Inset: Ca2Pt3; ML-estimated electrical resistivity = 23.6 microhm-centimetres.